## Zr2MoO6 in P-1, (010) surface, from the bulk band edges
ML-r2SCAN+U results
ionization energy: 6.41 eV

## a-(B2O3)0.387(Al2O3)0.294(ZnO)0.319
ML-DFT-r2SCAN results
remark: a learned potential made the glass
static dielectric constant: 6.77